Neural-network predictions for real and hypothetical materials (not simulated directly).

1. Fe$_3$ScZn$_9$ (C2/m, monoclinic): ML-r²SCAN plasma frequency 3.53 eV
2. BaSe3 (P-421m): ML-r²SCAN bulk modulus 34.3 GPa